| Crystal | Symmetry | Theory | Direct optical absorption onset E_onset at 1 μm⁻¹ [eV] |
|---|---|---|---|
| Br4Cl2HfRb2 | C2/m | ML-r2SCAN+rVV10 shifted to the HSE06 gap | 4.57 |
| AsFr2Tl | P6_3/mmc | ML-r2SCAN+rVV10 shifted to the HSE06 gap | 0.71 |
| Dy2O14SeTe4 | P-1 | ML-r2SCAN shifted to the HSE06 gap | 4.90 |
| CsO4SbTl2 | Imm2 | ML-r2SCAN shifted to the HSE06 gap | 3.48 |
| Ba9Na10Pa5Ra6Se30 | C2/m | ML-r2SCAN+rVV10 shifted to the HSE06 gap | 2.08 |
| Se4Sn2Zr | Pbam | ML-r2SCAN+rVV10 shifted to the HSE06 gap | 1.30 |
| La3Sc9Be4In4S28 | P63 | ML-r2SCAN shifted to the HSE06 gap | 2.69 |
| Cl6LiPa | C2/c | ML-r2SCAN+rVV10 shifted to the HSE06 gap | 4.33 |
| H6N10OSi5 | P-1 | ML-r2SCAN+rVV10 shifted to the HSE06 gap | 6.59 |
| AlF3 | Im-3 | ML-r2SCAN shifted to the HSE06 gap | 9.88 |
| In2PbSe2Te2 | Cccm | ML-r2SCAN+rVV10 shifted to the HSE06 gap | 2.09 |
| MgAsS4 | C2/c | ML-r2SCAN+rVV10 shifted to the HSE06 gap | 2.48 |
| LiNbO8P2 | C2/c | ML-r2SCAN shifted to the HSE06 gap | 4.60 |
| AlP3Sr3 | Pnma | ML-r2SCAN+rVV10 shifted to the HSE06 gap | 1.92 |
| Na2ZnIn3Cl7 | Cm | ML-r2SCAN shifted to the HSE06 gap with spin–orbit coupling | 3.29 |
| Cr6GeHf2O18Zn3 | R3 | ML-r2SCAN shifted to the HSE06 gap | 4.32 |